Calculated results with some random noise added

- monoclinic ZrO2, barium on the zirconium site: approximate HSE06 (remark: the host may rearrange around Ba_Zr(0)) ε(0/-2) referenced to the valence band edge 1.81 eV
- wurtzite GaN, Ga vacancy next to one Ge atom in place of a host Ga atom: approximate HSE06 ε(-1/-2) − E_V 2.16 eV
- polar orthorhombic HfO2, Mg_Hf-Sr_Hf pair: approximate HSE06 (remark: the host may rearrange around Mg_Hf–Sr_Hf(0); the host may rearrange around Mg_Hf(0)) complex binding energy for total charge 0 1.85 eV
- rutile GeO2 in P42/mnm, F at an O site paired with a Ge vacancy: approximate HSE06 (remark: F_O–v_Ge(+1) can rearrange into a lower defect; the host may rearrange around F_O–v_Ge(+1); the host may rearrange around F_O–v_Ge(0); F_O–v_Ge can rearrange into a lower defect) distance of the +1/0 level below the conduction band 2.4 eV
- bulk 2H-MoS2, 1NN complex of the F-on-S substitution with Ti occupying one Mo site: approximate HSE06 binding energy (positive if they attract) (F_S(+1) + Ti_Mo(-1) → F_S–Ti_Mo(0)) 1.6 eV
- germanium, Bi substituting for Ge adjacent to S on the Ge sublattice: approximate HSE06 binding energy at E_F = the conduction band's bottom 1.5 eV
- diamond (C), substitutional Mg on the C site in the first coordination shell of the Be-on-C substitution: approximate HSE06 Fermi-level-dependent binding energy at mid-gap 5.08 eV
- 3C-SiC, +1 state of interstitially diffusing Mo, unpaired electrons: 1: approximate HSE06 migration barrier (in all three dimensions) 1.56 eV